Machine-learning estimates for known or invented materials (not calculations):

[ML-HSE06+D3] Ag2ZnGeSe4 (I-4): estimated energy gap = 1.37 eV
[ML-r2SCAN] CaRh2Al9 intermetallic (I4_1/amd): shear modulus G = 53 GPa
[ML-r2SCAN+rVV10 with HSE06 band edges] BiOBr monolayer/Pd(110) interface (remark: this method failed a lab check): Schottky barrier height for electrons = -0.22 eV
[ML-r2SCAN+rVV10 with HSE06 band edges] Ca2BiF (P21/c), O on Bi's site, in the growth that favours it most (remark: further charges may be stable): midgap formation energy = 2.27 eV